Surrogate-model predictions

With surrogate HSE06, we obtain for a complex of an As_C substitution and an O_Si substitution in 3C-SiC (F-43m) a pair binding energy (As_C(+1) + O_Si(0) → As_C–O_Si(+1)) of 1.83 eV.

With ML-estimated HSE06, we obtain for the C_i defect paired with Mn at a site normally held by Ga at nearest-neighbour distance in wurtzite GaN (P63mc) a binding energy (positive if they attract) (Mn_Ga(-1) + C_i(0) → Mn_Ga–C_i(-1)) of 0.96 eV.